SrCaNBr in R3m was studied in ML-r2SCAN meta-GGA, where its ΔHf equals -1.58 eV/atom.
non-crystalline Ge0.81Al0.19O1.905 was studied in ML-r²SCAN+rVV10 (remark: a learned potential made the glass), where its mass density (ρ) equals 3.59 g cm⁻³.
Ca2Ba3CdO6 in C2/m was studied in ML-r2SCAN meta-GGA, where its ΔHf equals -2.58 eV/atom.
Hg0.1875Cd0.8125S0.0625Te0.9375/Hg0.625Zn0.3125Cd0.0625Te on Hg0.1875Mg0.8125Te(001) was studied in ML-HSE06 with spin–orbit coupling (remark: this method failed a lab check), where its Ev(Hg0.1875Cd0.8125S0.0625Te0.9375) - Ev(Hg0.625Zn0.3125Cd0.0625Te) equals -0.24 eV.
Within ML-r2SCAN meta-GGA, NaAg7Ce8Hf8S32 in Fmm2, No. 42 is found to have a ΔHf of -1.70 eV/atom.
Within ML-r²SCAN+rVV10, K2LiBi3Te2S4 in P3m1, No. 156 (remark: without LO-TO splitting) is found to have a highest phonon wavenumber at q = 0 (without LO–TO splitting) of 323 cm-1.
La_Mg in NaCl-type MgTe was studied in ML-HSE06 hybrid DFT (remark: further charges may be stable), where its donor level (+1/0) above Ev equals 1.33 eV.
Within ML-HSE06 hybrid DFT, Rb3NbTe2Se2 in Pnma, No. 62 is found to have an estimated electronic band gap of 2.25 eV.
the NaGeH3 (2 1 0) surface in Pnma, No. 62 was studied in ML-r2SCAN meta-GGA, where its valence band maximum below the vacuum level equals 4.91 eV.
Within ML-r2SCAN meta-GGA, the (111) surface of Co2VIn in Fm-3m is found to have a WF of 4.08 eV.
Within ML-r²SCAN with HSE06 band edges, ZrIr2 on an AlN(000-1) substrate (remark: this method failed a lab check) is found to have a φBn of 1.74 eV.
Ti2Be9In4Hg3Se22 in C2, No. 5 was studied in ML-r²SCAN+rVV10, where its hole eff. mass equals 1.08 mₑ.
Bi3AlS6 in Cmc2_1, No. 36 was studied in ML-r²SCAN+rVV10, where its G equals 19.4 GPa.
Neutral Vac_Cu in Ba2CuNbTe4 in C2, No. 5 (Cu-rich conditions) was studied in ML-r2SCAN meta-GGA, where its ΔEf equals 0.17 eV.
BaLa6Sc4N7 in P2/c was studied in ML-r2SCAN meta-GGA, where its estimated electronic band gap equals 0.00 eV.
Within ML-r2SCAN meta-GGA, the Cr8AlSi2 (01-11) surface in P-3m1, No. 164 is found to have a WF of 4.03 eV.
Within ML-r²SCAN+rVV10, non-crystalline In0.48Si0.34Sn0.18O1.76 (remark: a learned potential made the glass) is found to have a mass density (ρ) of 5.29 g cm⁻³.
Al_Sn in MgZnSn2As4 in I-4, No. 82 (growth conditions most conducive to defect formation) was studied in ML-r²SCAN+rVV10 with HSE06 band edges (remark: further charges may be stable), where its formation energy with the Fermi level at midgap equals 0.38 eV.
non-crystalline Hf0.61Sc0.22Si0.11Al0.06OxNy (N/(N+O) = 0.17) was studied in ML-r²SCAN with HSE06's shift (remark: a learned potential made the glass; this method failed a lab check), where its estimated Tauc bandgap Eg equals 4.22 eV.
Within ML-r²SCAN+rVV10, P63/mmc Co(0001) on Pbcm PbO(100) (remark: this method failed a lab check) is found to have a work of separation (WoS) of 0.84 J m⁻².
ZrRh4Zn2Al in P4/mmm was studied in ML-r2SCAN meta-GGA, where its plasma frequency equals 3.92 eV.
Within ML-r²SCAN with HSE06 band edges, WIr on a Si(100) substrate (remark: this method failed a lab check) is found to have a φBn of 0.60 eV.
Within ML-DD-RSH-CAM, N on O's site in Ba2GaNbO6 in Fm-3m (remark: further charges may be stable) is found to have an acceptor level (0/−1) above Ev of 2.43 eV.
the CaW2O6 (0 2 1) surface in C2/m, No. 12 (from the bulk band edges) was studied in ML-r²SCAN+U, where its valence band maximum below the vacuum level equals 5.40 eV.
Within ML-r2SCAN meta-GGA, the amorphous HfO2–MgY interface (remark: a learned potential made the glass; this method failed a lab check) is found to have a gate electrode EWF of 3.26 eV.
Ag2MgSnS4 in P-42m, No. 111 was studied in ML-r2SCAN meta-GGA, where its static dielectric constant equals 8.5.
a 3C-Ag(100) contact on orthorhombic NaAlF4(010) was studied in ML-r²SCAN+rVV10 with HSE06 band edges (remark: this method failed a lab check), where its φBn equals 3.18 eV.
The (010) surface of Ga2SbAs in Pna21 was studied in ML-r2SCAN meta-GGA, where its valence band maximum below the vacuum level equals 4.86 eV.
Within ML-r2SCAN meta-GGA, Sr2CaMoO6 in I4_1/amd, No. 141 is found to have an ε∞ of 4.19.
Within ML-r²SCAN with hybrid band edges, the amorphous Al0.8Ga0.2O1.5/InAlAs2 insulator-semiconductor interface (remark: a learned potential made the glass; this method failed a lab check) is found to have an Ec(Al0.8Ga0.2O1.5) - Ec(InAlAs2) of 1.22 eV.
PbCaCrNbO6 in Pc was studied in ML-r²SCAN+U (remark: without LO-TO splitting), where its highest phonon wavenumber at q = 0 (without LO–TO splitting) equals 800 cm-1.
Within ML-r2SCAN meta-GGA, RbKCdF4 in Pbcn, No. 60 (calculated at 300 K) is found to have a lattice thermal conductivity without isotope scattering of 1.15 W m-1 K-1.